Estimates, from a fitted model

Be2SiSe4 (RT): ML-estimated C12 = 65 GPa
The ML-estimated stiffness coefficient C12 exhibited by SeO is 16.4 GPa.
RbSrF3 is characterized by an ML-estimated C12 of 17 GPa.
The ML-estimated elastic stiffness constant C12 of Tl0.96Ag0.04InSe2, for what it's worth, is 14 GPa.